# Values estimated by a neural network for known or invented materials

* Sb5Se56S39 glass (at.%): ML-r²SCAN with HSE06's shift (remark: a learned potential made the glass; this method failed a lab check) predicted Tauc band gap 1.63 eV
* amorphous Ga25As13Sb62: ML-r²SCAN with HSE06's shift (remark: a learned potential made the glass; this method failed a lab check) predicted Tauc band gap 0.37 eV
* amorphous Zr74Si21Sc5 oxide: ML-r²SCAN with HSE06's shift (remark: a learned potential made the glass; this method failed a lab check) predicted Tauc band gap 5.27 eV
* Ge0.65La0.28Ba0.07O0.716N0.716 glass: ML-r²SCAN with HSE06's shift (remark: a learned potential made the glass; this method failed a lab check) predicted Tauc band gap 3.37 eV
* (TiO2)0.857(Nb2O5)0.143 glass: ML-r²SCAN with HSE06's shift (remark: a learned potential made the glass; this method failed a lab check) predicted Tauc band gap 4.03 eV
* amorphous Zn48Cr26W26 oxide: ML-r²SCAN with HSE06's shift (remark: a learned potential made the glass; this method failed a lab check) predicted Tauc band gap 3.86 eV
* amorphous Hf55Ca37Nb8 oxide: ML-r²SCAN with HSE06's shift (remark: a learned potential made the glass; this method failed a lab check) predicted Tauc band gap 4.84 eV
* (SiO2)0.895(B2O3)0.072(La2O3)0.033 glass: ML-r²SCAN with HSE06's shift (remark: a learned potential made the glass; this method failed a lab check) predicted Tauc band gap 6.96 eV